Values estimated by a neural network.

Q: What does ML-r²SCAN give for a-SiO₂/(Ba,Pb)Ox/a-HfO₂ (Ba:Pb = 75:25 in the interlayer) (remark: a learned potential made the glass; this method failed a lab check; the HfO2 is largely crystalline)?
A: The shift in threshold voltage is -1.317 V.